Surrogate-model predictions for materials that may not exist

compound; symmetry; functional; effective mass of electrons [m_e]
Cs3AgP2Au2S9; C2/m; ML-r2SCAN+rVV10; 0.83
SrZnMnF6; P312; ML-r2SCAN+rVV10; 0.55
AlB4Sb5; R3m; ML-r2SCAN+rVV10; 0.31
ScPaN2Te; I4mm; ML-r2SCAN; 2.38
CsHgCl4; C2/c; ML-r2SCAN; 10.2
PbSrMnCl6; P-31c; ML-r2SCAN+U+rVV10; 1.70
CuNbCO5; P-1; ML-r2SCAN+rVV10; 2.31
Cs2RbTaO4; Imm2; ML-r2SCAN; 0.50
Ba2HgSe3; Pnma; ML-r2SCAN+rVV10; 0.249
TaNbPdO7; C2/m; ML-r2SCAN+rVV10; 0.66
CsLa4F13; P4332; ML-r2SCAN; 30
RbKBiCl5; C2/c; ML-r2SCAN+rVV10; 1.43
orthorhombic perovskite yttrium orthoscandate; -; ML-r2SCAN; 2.47
Rb2Si3O7; P63/mmc; ML-r2SCAN; 0.49
C24H28I2N4Pd; P-1; ML-r2SCAN+rVV10; 9.2
Cs4Ta3AuBr18F3; P1; ML-r2SCAN+rVV10; 9.8
Ca2Cd2Se2SO; Pnma; ML-r2SCAN+rVV10; 0.253
AlHfSbO6; P-31c; ML-r2SCAN; 0.58
Ca3Sc2V3Se6O25; Pbam; ML-r2SCAN; 16.1
InUO4; C2/m; ML-r2SCAN+rVV10; 4.3
NaCu5V2S8; P-1; ML-r2SCAN+rVV10; 5.5
Bi16HfSn15O56; R-3; ML-r2SCAN; 0.91
LiAuI4; P21/c; ML-r2SCAN+rVV10; 0.80
Rb5SbO4F2; Amm2; ML-r2SCAN; 0.54